Surrogate-model predictions

Calculations on Br on O's site next to Cl on O's site in β-Ga2O3 (C2/m) with ML-DFT-HSE06 yield an E_bind (positive = bound) for (Br(O)–Cl(O))[2+] formed from Br(O)[1+] + Cl(O)[1+] of -0.29 eV.

Calculations on interstitial manganese adjacent to a molybdenum atom occupying a zirconium lattice site (Mnᵢ–Mo(Zr)) in monoclinic ZrO₂ (P2₁/c, #14) with ML-estimated DFT-HSE06 yield an E_bind (positive = bound) for neutral pair from neutral constituents of 0.48 eV.

With surrogate DFT-r2SCAN, we obtain for vacancy-mediated bromine diffusion on the oxygen sublattice in rocksalt MgO (charge state +1) a migration barrier of 4.53 eV.

With estimated DFT-HSE06, we obtain for beryllium at a substitutional site adjacent to beryllium at a substitutional site (Be(C)–Be(C)) in cubic diamond (C) (remark: shallow levels aren't counted) an acceptor ionization energy (0/1-) of 1.9 eV.

With ML-predicted DFT-HSE06, we obtain for interstitial nitrogen adjacent to a lanthanum atom occupying a germanium lattice site (Nᵢ–La(Ge)) in alpha-quartz GeO₂ (P3₁21, #152) (remark: shallow levels aren't counted) a double donor level (2+/1+) above Ev of 0.88 eV.

Calculations on Te on O's site next to Zr on Be's site in wurtzite BeO (P63mc) with ML-predicted DFT-HSE06 (remark: shallow levels aren't counted) yield a double donor level (2+/1+) above Ev of 5.76 eV.

Calculations on a titanium atom occupying a tin lattice site adjacent to a gallium atom occupying a tin lattice site (Ti(Sn)–Ga(Sn)) in alpha-SnO (P4/nmm, #129) with ML-DFT-HSE06 (remark: shallow levels aren't counted) yield an acceptor ionization energy (0/1-) of 0.23 eV.

With surrogate DFT-HSE06, we obtain for Zn on B's site next to interstitial Na in c-BN (remark: shallow levels aren't counted) a donor level (1+/0) above Ev of 0.29 eV.

With ML-predicted DFT-HSE06, we obtain for a silicon interstitial adjacent to an arsenic atom occupying a carbon lattice site (Siᵢ–As(C)) in 4H-SiC (P6₃mc, #186) (remark: shallow levels aren't counted) a triple donor level (3+/2+) below Ec of 1.62 eV.

With ML-estimated DFT-HSE06, we obtain for B on Zr's site next to La on Hf's site in HfZrO4 (Pc) (an ordered alloy) an E_bind (positive = bound) for (B(Zr)–La(Hf))[1+] formed from B(Zr)[1+] + La(Hf)[0] of 1.69 eV.

With ML-DFT-r2SCAN, we obtain for Hfᵢ migration in zincblende ZnS (charge state +2) a migration barrier of 1.3 eV.

Calculations on interstitial nickel adjacent to a carbon atom occupying an oxygen lattice site (Niᵢ–C(O)) in bixbyite In₂O₃ (Ia-3, #206) with surrogate DFT-HSE06 yield an E_bind (positive = bound) for (C(O)–Niᵢ)[6+] formed from C(O)[4+] + Niᵢ[2+] of -1.97 eV.